Machine-learning estimates, not calculations

Within ML-HSE06, the nearest-neighbour pair of the Ni-on-Al substitution and C on the Al sublattice in wurtzite AlN (P63mc) is found to have a charge-conserving binding energy for C_Al(-3) + Ni_Al(-2) → C_Al–Ni_Al(-5) of -0.65 eV. The nearest-neighbour pair of substitutional Y on the In site and Y at a site normally held by Ga in In0.5Ga0.5As, with In and Ga in alternate (001) planes (the real alloy is mostly random) was studied in surrogate HSE06, where its neutral complex dissociation energy equals -0.03 eV. The nearest-neighbour pair of N substituting for O and Cd on the Si sublattice in α-quartz SiO2 (P3221) was studied in ML-predicted HSE06, where its fixed-charge binding energy for Cd_Si(-1) + N_O(0) → Cd_Si–N_O(-1) equals 1.85 eV. Within ML-predicted HSE06, the Mo-on-Zr substitution as a nearest neighbour of one Sc atom in place of a host Zr atom in monoclinic ZrO2 is found to have a pair binding energy at total charge +2 of 0.18 eV. Within ML-HSE06, Sc on Si's site next to Ti on C's site in 4H-SiC is found to have a fixed-charge binding energy for Sc_Si(-1) + Ti_C(0) → Sc_Si–Ti_C(-1) of 0.09 eV. Cl at an interstitial site adjacent to an extra N atom between lattice sites in zinc-blende InP was studied in ML-HSE06, where its binding energy (positive if they attract) (Fermi level at mid-gap) equals 1.11 eV. Within surrogate HSE06, an interstitial Ni atom directly beside an interstitial Li atom in zircon, ZrSiO4 is found to have a Fermi-level-dependent binding energy at the valence band's top of -0.99 eV. A nearest-neighbor pair of a fluorine atom at an interstitial site and a Ti_Ga substitution in β-Ga2O3 was studied in ML-estimated HSE06, where its pair binding energy (Ti_Ga(0) + F_i(-1) → Ti_Ga–F_i(-1)) equals 0.32 eV.